* amorphous Ge20B38S42: ML-r²SCAN (remark: a learned potential made the glass) static dielectric constant ε_0 11.5
* PbBiZnOx glass (Pb:Bi:Zn = 59:31:10): ML-r²SCAN (remark: a learned potential made the glass) static dielectric constant ε_0 20.0